Estimated by a model fitted to DFT

Fe(110) [Im3̄m]/RuGa₂(010) [Fddd] interface by estimated r²SCAN+rVV10 (remark: this method failed a lab check: work of separation) → W_sep 3.45 J/m2
Mo₂C(010) [Pbcn]/Fe₄N(111) [Pm3̄m] interface by estimated r²SCAN+rVV10 → W_sep 4.84 J/m2